These calculated values have been blurred a little, so none is exact

| Formula | Space group | System | Theory | Remark | Result |
|---|---|---|---|---|---|
| 4H-carborundum | P63mc, hexagonal | vacancy-magnesium pair (VC–MgSi) | approximate DFT-HSE06 | at or just beyond a band edge in HSE06 | (+2/+1) defect level above the top of the valence band -0.11 eV |
| monoclinic hafnium dioxide | - | calcium-carbon pair (CaHf–CO) | approximate DFT-HSE06 | - | (0/-1) defect level above the top of the valence band 3.71 eV |